Formula  Space group  Functional  Result
La$_{5}$In$_{2}$  C2/c  ML-r²SCAN  plasma frequency 1.70 eV
Sr$_{6}$AgZn$_{5}$  Cmmm  ML-r2SCAN, from the Fermi surface  mean plasma frequency 4.37 eV